triclinic CaMg₂Mn₂(CN₂)₅ (space group P1̄, no. 2) | ML-r²SCAN+rVV10 | hole mass: 3.4 m_e